* hexagonal La3Cr2GeC6 (P63/m), neutral lanthanum monovacancy (V_La), La-rich: ML-r²SCAN ΔEf 3.75 eV
* LaYPd4Cu2 (P-6m2), neutral La vacancy, La-rich: ML-r²SCAN ΔEf 3.77 eV
* orthorhombic Mg3V2S8 (Cmce), neutral sulfur monovacancy (v_S), S-rich: ML-r²SCAN+rVV10 ΔEf 2.35 eV
* triclinic LaO2 (P-1), neutral lanthanum monovacancy (V_La), La-rich: ML-r²SCAN+U ΔEf 12.01 eV
* tetragonal Li2MnPt9 (P4/mmm), neutral manganese monovacancy (V_Mn), Mn-rich: ML-r²SCAN ΔEf 2.70 eV
* orthorhombic La3Pd6Sn5 (Pmmn), neutral palladium monovacancy (V_Pd), Pd-rich: ML-r²SCAN ΔEf 1.14 eV
* Y2MgIr3 (I4/mmm), neutral Mg vacancy, Mg-rich: ML-r²SCAN ΔEf 2.64 eV
* monoclinic ordered Na0.5Li0.5ScHf2S6 (Cm), neutral sulfur monovacancy (V_S), S-rich: ML-r²SCAN ΔEf 4.10 eV
* Fe3Pt (P-6m2), neutral Fe vacancy, Fe-rich: ML-r²SCAN ΔEf 1.08 eV
* Zn2CdSnTeSe3 (Cm), neutral Zn vacancy, Zn-rich: ML-r²SCAN+rVV10 ΔEf 1.53 eV
* MnSi6C5N2 (Cmc21), neutral N vacancy, N-rich: ML-r²SCAN ΔEf 4.72 eV
* Rb3La3PaS8 (R-3m), neutral Rb vacancy, Rb-rich: ML-r²SCAN ΔEf 1.83 eV
* tetragonal K2PdSi5S12 (P4/mbm), neutral potassium monovacancy (V_K), K-rich: ML-r²SCAN ΔEf 4.19 eV
* Tc6C5 (P3112), neutral C vacancy, C-rich: ML-r²SCAN ΔEf 1.10 eV
* cubic Co4Zr3Ge (Im-3m), neutral cobalt monovacancy (V_Co), Co-rich: ML-r²SCAN ΔEf 0.81 eV
* monoclinic LiBi2(CN2)2F3 (C2/c), neutral fluorine monovacancy (V_F), F-rich: ML-r²SCAN ΔEf 4.83 eV